Estimated by a model fitted to DFT

compound & space group & case & functional & migration barrier [eV] \\
\hline
3C-SiC & F-43m & vanadium hopping between interstitial positions, 4+ charge state & estimated hybrid DFT (HSE06) & 2.99 \\